Estimated by a model fitted to DFT

zinc-blende GaP [F-43m], Ca in place of one Ga atom paired with interstitial N; estimated HSE06 (remark: shallow levels aren't counted); thermodynamic 0/-1 level above the valence band: 0.95 eV
diamond cubic Si [Fd-3m], Bi_Si-W_Si pair; ML-HSE06 (remark: shallow levels aren't counted); +1/0 thermodynamic level (from VBM): 0.9 eV
4H-SiC, nearest-neighbour configuration of B at a site normally held by Si and F on the C sublattice; ML-HSE06; binding energy (positive if they attract) (B_Si(-1) + F_C(+1) → B_Si–F_C(0)): 1.64 eV
periclase (MgO), Ga_Mg-Se_O pair; surrogate HSE06 (remark: shallow levels aren't counted); ε(+2/+1) referenced to the valence band edge: 0.47 eV
hexagonal GaN, Br on N's site next to Br on N's site; estimated HSE06; defect-pair binding energy for Br_N(0) + Br_N(0) → Br_N–Br_N(0): 0.19 eV
HfO2, 0 state of the Ru interstitial, polar orthorhombic; surrogate r2SCAN; rate-limiting migration barrier: 1.95 eV
garnet Y3Al5O12, interstitial Ga atoms in the +1 charge state; surrogate HSE06; migration enthalpy: 0.71 eV
α-quartz SiO2 [P3221], P substituting for O next to an interstitial Li atom; ML-predicted HSE06 (remark: shallow levels aren't counted); +2/+1 thermodynamic level (from VBM): 1.7 eV
crystalline InGaZnO4, with Ga and Zn ordered in rows, one Zn atom in place of a host O atom directly beside Co at an interstitial site; surrogate HSE06; binding energy for all-neutral constituents: 2.18 eV
sphalerite (ZnS), chlorine interstitial paired with a chromium atom at an interstitial site; ML-predicted HSE06 (remark: shallow levels aren't counted); thermodynamic +1/0 level above the valence band: 1.45 eV
HfZrO4 [Pc], first-neighbour pair formed by the As-on-O substitution and a vacancy on the Zr sublattice, an ordered alloy; surrogate HSE06; complex binding energy for total charge -5: 0.31 eV
molybdenite (MoS2) [P63/mmc], In on Mo's site next to Nb on Mo's site; ML-estimated HSE06; charge-conserving binding energy for In_Mo(-1) + Nb_Mo(-1) → In_Mo–Nb_Mo(-2): -0.49 eV